- amorphous MgSiON (35.4 at.% Mg, 13.1 at.% Si, 31.4 at.% O and 20.1 at.% N): ML-r2SCAN (remark: a learned potential made the glass) estimated bandgap with tail states 2.65 eV
- amorphous Ga16S84: ML-HSE06 (remark: a learned potential made the glass) estimated band gap E_g excluding band-tail states 2.40 eV
- amorphous Ge–Sb–Te–S (19 at.% Ge, 24 at.% Sb, 53 at.% Te and 4 at.% S): ML-r²SCAN+D3 (remark: a learned potential made the glass) estimated band gap E_g excluding band-tail states 1.00 eV
- amorphous aluminum silicon oxide (Si/(Al+Si) = 0.4): ML-HSE06 (remark: a learned potential made the glass) estimated bandgap with tail states 5.60 eV
- amorphous silicon aluminum tantalum oxide (Al/(Si+Al+Ta) = 0.46, Ta/(Si+Al+Ta) = 0.08): ML-HSE06 (remark: a learned potential made the glass) estimated bandgap with tail states 5.36 eV
- amorphous Ge–Si–Te–S (38 at.% Ge, 12 at.% Si, 9 at.% Te and 41 at.% S): ML-r²SCAN+D3 (remark: a learned potential made the glass) estimated band gap E_g excluding band-tail states 1.59 eV
- amorphous Si–As–Sb–Te–Se (31 at.% Si, 9 at.% As, 5 at.% Sb, 21 at.% Te and 34 at.% Se): ML-HSE06 (remark: a learned potential made the glass) estimated band gap E_g excluding band-tail states 2.14 eV
- amorphous SiMgScON (28 at.% Si, 9.7 at.% Mg, 2.8 at.% Sc, 38 at.% O and 21.4 at.% N): ML-HSE06 (remark: a learned potential made the glass) estimated bandgap with tail states 4.26 eV